compound & symmetry & method & interband ε2 (0.75 eV) \\
\hline
Be₂CSi & P6₃/mmc & ML-DFT (r2SCAN) & 2.66 \\
Al₈CoTb₂ & P4/mmm & ML-DFT (r2SCAN) & 24.7 \\
ordered CaPdAgIn₀.₅Al₀.₅ & P4̄m2 & ML-DFT (r2SCAN) & 40.0 \\
Sc6Ni2In & Immm & ML-DFT (r2SCAN) & 45.2 \\